Q: What does ML-r2SCAN give for Ba<sub>2</sub>Pd<sub>6</sub>CuGe in #206?
A: The interband ε2 (0.5 eV) is 30.5.

Q: What does ML-r2SCAN+U shifted to the HSE06 gap give for Cs<sub>4</sub>Mn<sub>2</sub>Bi<sub>2</sub>F<sub>17</sub> in #8?
A: The efficiency of an ideal solar cell 0.5 μm thick by direct absorption is 1.0 %.